Estimates, from a fitted model

For each compound: ML-estimated static permittivity; ML-estimated polycrystalline shear modulus [GPa]; ML-estimated elastic modulus [GPa]
Cu₂SeO₃: 8.9 19.5 50
Bi(NO₂)₃: 10.6 12.4 31
Ti₀.₂₅Zr₀.₂₅Hf₀.₂₄₅V₀.₀₀₅Sn₀.₂₅O₂: 28.1 76 200
Sr₄Sm₄Zn₃PtO₁₅: 17.3 59 150
Ti0.05Ga0.95AsO4: 6.7 23.6 58
silver tellurate: 10.1 17.0 46
ordered Ga₀.₂₅Al₀.₇₅BO₃: 8.9 112 290
Ta3I8: 7.6 11.0 29
Cu₂SiO₄: 7.6 54 140
Ba₃Fe₂P₆H₆O₁₈: 7.5 24.3 62
TlNiF₃: 9.7 39.1 100
FePbSe₂O₆: 15.1 22.9 58
LaGaNiO₄: 21.0 71 180
PbTi0.6Sn0.4O3: 702 50.0 130
PMnO₄: 8.2 50.1 120
AgLaMoWO₈: 13.5 30.6 80
Ba₃FeCoO₆: 15.0 42.2 110
O0.2Te0.8Cl2: 8.0 6.8 18
YSr₂O₅: 14.6 48.8 120
Ca₅IN₃: 14.7 37.1 90
SiONBr: 4.36 10.3 26
Sr0.85Ca0.15O: 14.7 60 150
Fe2Se3O8: 9.5 17.5 44
Na₂W₂Se₇: 11.2 8.8 23